HfPdSe (#62) by ML-DFT-r2SCAN → cohesive energy with spin-orbit coupling 5.08 eV/atom
Ba5Ni3Sn10Ir5Rh2 (P4/mmm) by ML-DFT-r2SCAN → elastic constant (C13) 65 GPa
SbAsW$_{4}$ (#64) by ML-DFT-r2SCAN → volume 18.6 Å³ per atom
TaNi2Zn (Fm-3m) by ML-DFT-r2SCAN → elastic constant (C12) 188 GPa
LaSO$_{4}$Br (#12) by ML-DFT-r2SCAN → electron density of states mass 13.4 m_e
NbCuGeAs (#129) by ML-DFT-r2SCAN → hydrostatic bulk modulus 145 GPa
CuBr$_{10}$Se$_{2}$H$_{8}$Cl$_{4}$ (#2) by ML-r2SCAN+rVV10 → estimated gap slope with log volume 0.84 eV
La$_{4}$As$_{3}$Te (#8) by ML-r2SCAN+rVV10 → reflectance (633 nm) 31.9 %
Rb3Li2UCl9 (P-3m1) by ML-r2SCAN+U → hole mass (in the ab plane) 9.2 m_e
RbKLi$_{6}$Si$_{2}$O$_{8}$ (#12) by ML-DFT-r2SCAN → mean sound speed 4.18 km/s
RuAlSi (#129) by ML-DFT-r2SCAN → volume 14.2 Å³ per atom
Cr$_{22}$H$_{24}$O$_{6}$S$_{2}$ (#2) by ML-r2SCAN+rVV10 → distance to the next valence band 0.066 eV
rhombohedral Ag₃SmSe₃ (R-3, no. 148) by ML-r2SCAN+rVV10 (remark: 4f moments left out) → magnetic moment 0.000 μB per atom
La$_{3}$Pd$_{2}$Ge$_{4}$ (#12) by ML-DFT-r2SCAN → density 7.27 g/cm³
CuPo (#59) by ML-r2SCAN+rVV10 → colour CIELAB (L*) 71.8
Cu$_{3}$Cd(OH)$_{6}$Cl$_{2}$ (#15) by ML-r2SCAN+rVV10 → elastic constant (C13) 37 GPa
P$_{5}$H$_{4}$BrNO (#33) by ML-DFT-HSE06 → estimated least direct gap 3.36 eV
Sc$_{2}$Zn$_{2}$S (#166) by ML-DFT-r2SCAN → lowest plasmon 14.5 eV
Fm-3m Xe(111) on Fm-3m TiC(100) by ML-r2SCAN+rVV10 → shortest distance across 3.62 Å
BaSn4(SbO4)6 (R-3) by ML-DFT-r2SCAN → isochoric specific heat at 298 K 0.374 J/(g K)
CaMoCoP$_{2}$ (#119) by ML-DFT-r2SCAN → states at the Fermi level 0.638 per eV per atom
Fr$_{2}$SrF$_{4}$ (#139) by ML-r2SCAN + SOC → r2SCAN gap with the coupling 5.90 eV
Sn$_{2}$ScIr$_{9}$ (#123) by ML-DFT-r2SCAN → interband ε2 (0.75 eV) 50.9
Sc$_{4}$CoCu$_{2}$Zn (#166) by ML-DFT-r2SCAN → mean field temperature 202 K